Estimates for ideal, clean interfaces

Formula & Functional & Remark & Work of separation [J m⁻²] \\
\hline
cubic Sc3InN(110) deposited on tetragonal CdSnAs2(110) & ML-estimated r2SCAN+rVV10 & this method failed a lab check: work of separation & 2.3 \\
Pm-3m BaMoO3(110) on Pm-3m TiIr3(110) & ML-estimated r2SCAN+rVV10 & - & 3 \\
cubic BaMoO3(100) deposited on antifluorite K2Te(111) & ML-estimated r2SCAN+rVV10 & this method failed a lab check: work of separation & 0.5 \\
Fd-3m NdPt2(110) on Pn-3m SiC2N4(110) & ML-estimated r2SCAN+rVV10 & this method failed a lab check: work of separation & 1 \\
cubic CuI(110) deposited on trigonal SiO2(10-11) & ML-estimated r2SCAN+rVV10 & - & 0.7 \\
monoclinic BaBiO3(10-1) deposited on chalcopyrite AgAlTe2(110) & ML-estimated r2SCAN+rVV10 & - & 1.6 \\
Cu(111) on SrVO3(110) (cubic perovskite structure) & ML-estimated r2SCAN+rVV10 & this method has passed no lab check, and failed one on pairs that react & 1.1 \\
CsCl-type NdCd(100) deposited on cubic MgAu(110) & ML-estimated r2SCAN+rVV10 & - & 2 \\